crystal; space group; case; functional; remark; result
Mg2ZrO4; No. 14; -; ML-PBEsol+U; without LO-TO splitting; highest-frequency Γ mode without LO–TO splitting 724 cm^-1
CoIr2Ga3; No. 8; -; ML-r²SCAN; -; bulk modulus K 196 GPa
RbNbS5; No. 14; (001) facet, from the bulk band edges; ML-r2SCAN+rVV10; -; ionization potential 4.67 eV
RbYbS2; P63/mmc; at 300 K; ML-r2SCAN+rVV10; -; lattice thermal conductivity without isotope scattering 5.3 W m⁻¹ K⁻¹
YMoO3; No. 62; -; ML-r2SCAN+U; -; E_f -2.96 eV per atom
CuZn2AlSe4; No. 8; (010) facet, from the bulk band edges; ML-HSE; -; ionization potential 5.60 eV
amorphous Si58Al36Ti6 oxynitride with 24% N; -; -; ML-r²SCAN; a learned potential made the glass; estimated E_g (with band tails) 2.39 eV
ordered Ta0.25Nb0.75BiO4; No. 44; F_O; ML-HSE; further charges may be stable; E(1-/0) - E_VBM 3.65 eV